Machine-learning estimates for known or invented materials:

- Pd6Ga2O9 (F222): ML-DFT (r2SCAN) (remark: without LO-TO splitting) highest-frequency Γ mode without LO–TO splitting 661 cm-1
- Mg3Sb2 (Ia-3): ML-DFT (r2SCAN) (remark: without LO-TO splitting) highest-frequency Γ mode without LO–TO splitting 276 cm-1
- Ca3MoO5 (P1): ML-DFT (r2SCAN) (remark: without LO-TO splitting) highest-frequency Γ mode without LO–TO splitting 681 cm-1
- ordered In0.5Ga0.5F2 (Cc): ML-r²SCAN+rVV10 (remark: without LO-TO splitting) highest-frequency Γ mode without LO–TO splitting 571 cm-1
- LaS2As2 (I4/mmm): ML-DFT (r2SCAN) (remark: without LO-TO splitting) highest-frequency Γ mode without LO–TO splitting 314 cm-1
- MgGeTe3 (R-3): ML-r²SCAN+rVV10 (remark: without LO-TO splitting) highest-frequency Γ mode without LO–TO splitting 265 cm-1
- Ca3Co3Ni2F24 (R3c): ML-r²SCAN+U (remark: without LO-TO splitting) highest-frequency Γ mode without LO–TO splitting 705 cm-1
- Na9YB24O42 (Pna21): ML-PBEsol+U (remark: without LO-TO splitting) highest-frequency Γ mode without LO–TO splitting 1587 cm-1
- La2NiSnO6 (P2_1/c): ML-DFT (r2SCAN) (remark: without LO-TO splitting) highest-frequency Γ mode without LO–TO splitting 644 cm-1
- In(SeO3)F (Pnnm): ML-r²SCAN+rVV10 (remark: without LO-TO splitting) highest-frequency Γ mode without LO–TO splitting 874 cm-1
- Zn3LuGaO6 (P6_3/mcm): ML-DFT (r2SCAN) (remark: without LO-TO splitting) highest-frequency Γ mode without LO–TO splitting 673 cm-1
- CsBiAlVO6 (F-43m): ML-hybrid DFT (HSE06) (remark: without LO-TO splitting) highest-frequency Γ mode without LO–TO splitting 960 cm-1
- Na4Y3BiO8 (R-3m): ML-DFT (r2SCAN) (remark: without LO-TO splitting) highest-frequency Γ mode without LO–TO splitting 520 cm-1
- Na6Sr2Zr2GaGe4 (R3): ML-DFT (r2SCAN) (remark: without LO-TO splitting) highest-frequency Γ mode without LO–TO splitting 246 cm-1
- DyMoO4F (P21/c): ML-DFT (r2SCAN) (remark: without LO-TO splitting) highest-frequency Γ mode without LO–TO splitting 977 cm-1
- Al4Ga2Ge3Te3S2 (Pm): ML-r²SCAN+rVV10 (remark: without LO-TO splitting) highest-frequency Γ mode without LO–TO splitting 469 cm-1
- Ca6SnO8 (Fm-3m): ML-hybrid DFT (HSE06) (remark: without LO-TO splitting) highest-frequency Γ mode without LO–TO splitting 552 cm-1
- Fr3NbF8 (P3m1): ML-DFT (r2SCAN) (remark: without LO-TO splitting) highest-frequency Γ mode without LO–TO splitting 635 cm-1
- La4Ir3 (I-43d): ML-DFT (r2SCAN) (remark: without LO-TO splitting) highest-frequency Γ mode without LO–TO splitting 136 cm-1
- VTiCoSi (F-43m): ML-DFT (r2SCAN) (remark: without LO-TO splitting) highest-frequency Γ mode without LO–TO splitting 332 cm-1
- Be3CdSi2Sn2As8 (I-4m2): ML-r²SCANh (remark: without LO-TO splitting) highest-frequency Γ mode without LO–TO splitting 555 cm-1
- BaPr2Ir3O10 (Cmcm): ML-DFT (r2SCAN) (remark: without LO-TO splitting) highest-frequency Γ mode without LO–TO splitting 685 cm-1
- Rb2ZrIBr5 (I4mm): ML-r²SCAN+rVV10 (remark: without LO-TO splitting) highest-frequency Γ mode without LO–TO splitting 249 cm-1
- MnP4O12 (P21/c): ML-r²SCAN+rVV10 (remark: without LO-TO splitting) highest-frequency Γ mode without LO–TO splitting 1340 cm-1